Approximate values from a learned model for real and hypothetical materials (not simulated directly)

Compound, Symmetry, Method, Remark, Result
BiBr6K2Na, "P21/c, no. 14", ML-r²SCAN and r²SCAN+rVV10, -, static ε_r 7.9
amorphous Si0.97Na0.03O1.96, -, ML-r²SCAN+rVV10, a learned potential made the glass, ρ 2.23 g/cm^3